Approximate values from a learned model for possibly hypothetical materials (not calculations).

When ReKCs₂O₄ in I4̄ is calculated with ML-DFT (r2SCAN), the m_h is 8.9 m_0.
We ran ML-r²SCAN+U on Ga2Bi2Mo2PbO12 in Fd-3m and found that its m_h is 3.5 m_0.
We ran ML-DFT (r2SCAN) on NaClO₄ in Pnma and found that its m_h is 7.4 m_0.
We ran ML-r²SCAN+rVV10 on C₂H₆O₆Ni in P2₁/c and found that its m_h is 8.9 m_0.
When Hf₂Cr₂O₁₂Se in Cc is calculated with ML-DFT (r2SCAN), the m_h is 8.9 m_0.
When Cu₂AuO₅B in Pbam is calculated with ML-r²SCAN+U, the m_h is 3.7 m_0.
We ran ML-r²SCAN+rVV10 on PbGe₂Cl₆ in C2/m and found that its m_h is 1.66 m_0.
When SrCo2(P2O7)2 in P-1 is calculated with ML-DFT (r2SCAN), the m_h is 6.8 m_0.
When C2H8ClN5O in P-1 is calculated with ML-r²SCAN+rVV10, the m_h is 7.4 m_0.
We ran ML-r²SCAN+rVV10 on CuK₂I₃ in Pnnm and found that its m_h is 6.2 m_0.
We ran ML-r²SCAN+U on VNi₁₂Ca₇O₃₂ in P1 and found that its m_h is 10.7 m_0.
We ran ML-r²SCAN+rVV10 on PuKCsF₆ in P3̄1c and found that its m_h is 48 m_0.